Estimates, from a fitted model

# ML-estimated band gap [eV]; ML-estimated linear thermal expansion coefficient [10⁻⁶/K]; ML-estimated incompressibility [GPa]; ML-estimated shear modulus [GPa]
W₀.₉₇Mo₀.₀₃O₃ is 2.75, 4.9, 110, 80
Hg(ScS2)2 is 1.68, 8.4, 80, 26.3
HgMnEu₂Te₄ is 1.14, 14.6, 36, 17.6
Eu3GaAs3 is 0.65, 14.0, 50, 30.4
Ba₄Nd₄Zn₃PtO₁₃.₅S₁.₅ is 2.59, 11.8, 110, 47.7
Cs₃.₂K₀.₈HgSe₄HO₀.₅ is 1.71, 28.8, 16, 7.3
rubidium hafnium chloride is 5.25, 34.5, 15, 8.0
PdNa₂I₆ is 1.22, 35.2, 14, 4.64
Ag₅KSe₃ is 0.78, 26.8, 42, 13.1
DyGa₃Se₆ is 2.14, 10.8, 45, 21.9
In0.8955Sn0.0995Se0.995B0.01 is 1.14, 14.1, 37, 15.7
MnAl₂FeO₆ is 1.83, 7.7, 190, 94
MgTiGa₂O₆ is 3.85, 9.1, 170, 86
CoPO₂Br is 3.29, 15.6, 27, 16.9
Rb₀.₄K₁.₆O₂ is 3.13, 29.2, 35, 13.5
Ge₀.₅Fe₀.₅Te is 0.46, 15.1, 33, 20.7
Mg₀.₄Mn₀.₆GeN₂ (Pna2₁) is 2.74, 5.2, 160, 81
cadmium hafnate is 4.22, 7.4, 170, 69
BaAu₂Te₂ is 1.30, 16.3, 38, 11.8
TlBr₀.₀₃Cl₀.₉₇ is 3.31, 33.4, 23, 8.9
Bi₅CeP₂S₂O₁₂ is 2.14, 11.4, 60, 31.8
CsZnSbS3 is 2.55, 21.7, 20, 11.8
La₄NCl₃O₃ is 4.38, 13.8, 74, 34.1
Ge₀.₀₄Pb₀.₉₆Se₀.₉₅S₀.₀₅ is 0.26, 19.6, 51, 25.8